- monoclinic Tl$_4$Ru$_2$Br$_5$Cl$_5$O in No. 12: ML-r²SCAN, with HSE06's ε∞ ε(0) 15.2
- triclinic CeTi$_7$O$_{16}$ (cerium titanium oxide) in No. 1: ML-r²SCAN ε(0) 46.4